Estimates from a network trained on simulations for known or invented materials (not calculations).

We ran ML-HSE06 with spin–orbit coupling on Al0.5Ga0.5As/In0.0625Ga0.9375As on GaAs(110) (remark: this method failed a lab check) and found that its hole barrier from the first layer into the second is -0.3 eV.
When the ZnCdSe (Zn fraction 0.625)/InAlP (In fraction 0.125) heterojunction (substrate: GaAs(110)) is calculated with ML-HSE06 with spin–orbit coupling (remark: this method failed a lab check), the hole barrier from the first layer into the second is 0.0 eV.
We ran ML-HSE06 with spin–orbit coupling on Si0.8125Ge0.1875/AlAs0.375P0.625 on Si0.75Ge0.25(001) (remark: this method failed a lab check) and found that its hole barrier from the first layer into the second is 0.6 eV.
We ran ML-HSE06 with spin–orbit coupling on the GaAsSb (Sb fraction 0.5625)/AlAsSb (Sb fraction 0.75) heterojunction (substrate: InAs(001)) (remark: this method failed a lab check) and found that its hole barrier from the first layer into the second is 0.4 eV.
We ran ML-HSE06 with spin–orbit coupling on Al0.75Ga0.25Sb/In0.25Al0.25Ga0.5Sb on InAs0.625P0.375(110) (remark: this method failed a lab check) and found that its hole barrier from the first layer into the second is -0.3 eV.
We ran ML-HSE06 with spin–orbit coupling on the In0.375Ga0.625As0.8125Sb0.1875/InP heterojunction (substrate: InAs0.75P0.25(001)) (remark: this method failed a lab check) and found that its hole barrier from the first layer into the second is 0.6 eV.
When the ZnCdSe (Zn fraction 0.375)/InAlAs (In fraction 0.3125) heterojunction (substrate: GaAs(001)) is calculated with ML-HSE06 with spin–orbit coupling (remark: this method failed a lab check), the hole barrier from the first layer into the second is -0.5 eV.
We ran ML-HSE06 with spin–orbit coupling on the SiGe (Ge fraction 0.0625)/SiGe (Ge fraction 0.21875) heterojunction (substrate: Si0.75Ge0.25(001)) (remark: this method failed a lab check) and found that its hole barrier from the first layer into the second is -0.1 eV.